# Surrogate-model predictions for materials that may not exist (not calculations)

rhombohedral IrF3(10-14) deposited on cubic BaO(100) / ML-r2SCAN+rVV10 with HSE06 band edges / valence band discontinuity ΔEv (positive if higher in IrF3): 0.1 eV